Estimates, from a fitted model

For each compound: ML-estimated linear thermal expansion coefficient [×10⁻⁶ K⁻¹]; ML-estimated bulk modulus K [GPa]; ML-estimated total thermal conductivity [W/(cm K)]; ML-estimated average volume per atom [Å³]; ML-estimated Debye temperature [K]
Hg2Fe2S7 13.2 35.3 0.0190 21.6 210
Be2Si0.95Ge0.05O4 5.2 201 0.165 8.85 920
Si0.9Sn0.1 3.5 88 0.218 21.2 500
RbSb0.67Nb0.33O3 19.2 55 0.0169 16.47 330
SrNb6Si3 8.7 146 0.141 17.92 410
Zr2Ni0.98Pt0.02 13.2 111 0.107 18.42 220
triclinic AsAuSe4 (#2) 18.1 18.2 0.0150 26.5 150
WS3 (P-421c) 15.1 23.9 0.072 22.6 200
La2BrHfP3 11.5 65 0.0168 25.4 260
RbPr9Re4O28 10.0 114 0.0185 14.02 340
Lu3GaS6 9.9 78 0.0213 22.1 270
Ti0.94Hf0.06O2 7.0 198 0.0479 10.78 690
Gd3Pd2 14.6 63 0.054 24.9 160
H2NiPdO4 11.7 98 0.0498 8.68 450
CaSe13 24.5 17.7 0.0072 27.9 160
Zr0.5Ti0.5C0.94 7.8 226 0.345 11.91 780
Be2Si0.94Ge0.06O4 5.2 200 0.161 8.86 920
Ti0.92Tb0.08B1.99 7.2 239 0.73 8.95 1100
Sr(BO3)2 16.6 72 0.0412 11.61 440
CaCoSiO4 10.4 113 0.0328 11.91 550
K5In2Te6 26.1 15.0 0.0071 39.5 140
Zr3SnO8 6.2 192 0.051 11.54 530
K4Ti3S9 24.5 28.0 0.0108 25.0 250
Cs7Al3Cr2Mo6O32 18.8 30.5 0.0141 18.66 260
HoFeTeO6 5.9 157 0.0483 12.16 470
CeAlSi0.8Ge0.2 12.7 85 0.0263 22.0 390
TiIrF7 18.1 29.3 0.0241 12.80 280
NdCuSn2 15.3 75 0.188 23.0 250
Te0.8Cr0.2O3 9.9 74 0.075 12.46 430
Sr3Mn4Zn8As4P6 13.3 61 0.0223 19.91 310
Zn5As3O12F 8.5 100 0.0256 12.20 400
GdTiSb6IO13 11.9 53 0.0124 16.71 280